Estimated by a model fitted to DFT

estimated r2SCAN+rVV10 run on KDyS₂(101̄4) covered by RbI(110) finished: work of separation (WoS) = 0.3 J/m2
estimated r2SCAN+rVV10 run on monoclinic Ga₂O₃(100) covered by Hf₃AlN(021) (remark: this method failed a lab check: work of separation) finished: work of separation (WoS) = 2.47 J/m2